Q: What does ML-HSEsol give for tetragonal Rb24Cd7CaI40 (I-4m2)?
A: The formation energy is -1.38 eV atom⁻¹.